Task: estimate the ML-HSE06 result for InNb2Ba6BO14 (P-1, No. 2).
Answer: predicted electronic band gap 4.65 eV

Task: estimate the ML-r2SCAN+rVV10 result for a Zn(0001) contact to 1L-MoS2.
Answer: rigid work of separation 0.47 J/m^2